Rough figures, taken from calculations and perturbed at random

## zinc oxide (ZnO), migration of the H interstitial, +1 charge state
approximate r²SCAN results
migration barrier for 3D diffusion: 0.53 eV

## HZO (HfZrO4) in Pc, #7, Mg–Ti defect pair (MgHf–TiHf), an ordered alloy
approximate HSE results
pairing energy for (Mg_Hf-Ti_Hf)′′′′ from Mg_Hf′′ + Ti_Hf′′ (> 0 is attractive): -0.57 eV